Learned estimates of DFT results for known or invented materials (not calculations).

Compound & Space group & System & Method & Remark & Result \\
\hline
GdGe₂₆Si₂₆P & R3m & Al on the Ge site & ML-r2SCAN with HSE06 band edges & further charges may be stable & transition level above valence band (0/-1) 0.04 eV \\
Rb3InSb2Te2Se4 & C2/m & - & ML-r2SCAN & - & electronic permittivity 8.6 \\